{"formula": "face-centered cubic Au", "case": "dilute limit of Rh doping", "xc": "ML-r²SCAN", "solution energy relative to the elemental solute [eV]": 0.53}
{"formula": "KAlF4 (001) [P4/mbm] covered by TaMoN (001) [P4/nmm]", "xc": "ML-r2SCAN+rVV10 with HSE06 band edges", "remark": "this method failed a lab check", "n-type barrier height [eV]": 4.18}
{"formula": "monoclinic NaBaBSe3", "sg": "C2/m", "xc": "ML-TASK", "predicted band gap E_g [eV]": 2.77}
{"formula": "monoclinic YSb3O9", "sg": "C2/m", "xc": "ML-r²SCAN", "valence-band hole effective mass [m_e]": 3.00}